Approximate values from a learned model for known or invented materials (not first-principles results)

crystal	symmetry	case	functional	remark	result
HfZrN2IBr	Pm	Fe on N's site	an ML model of the study of a defect (r2SCAN+rVV10, against HSE06's band edges)	further charges may be stable	formation energy of the defect with the Fermi level at mid-gap, under growth conditions that favour it 2.3 eV
orthorhombic In4Al2S9	Cmc21, No. 36	Zr-on-Al substitution (Zr_Al), at the chemical potential limit most favorable to the defect	ML-r2SCAN with HSE06 band edges	further charges may be stable	formation energy ΔEf with the Fermi level at the center of the bandgap 0.4 eV